Machine-learning estimates, not calculations

When LaH2(110) covered by NbRh3(110) is calculated with estimated r²SCAN+rVV10, the work of separation per unit area is 3.5 J m-2.

When NbSe2(0001) covered by HfMo2(111) is calculated with estimated r²SCAN+rVV10, the work of separation per unit area is 2.7 J m-2.

We ran estimated r²SCAN+rVV10 on CrO2(100) covered by TaC(100) and found that its work of separation per unit area is 2.3 J m-2.

We ran estimated r²SCAN+rVV10 on I4/m Hf5Te4(110) on Fm-3m TaN(100) and found that its work of separation per unit area is 1.4 J m-2.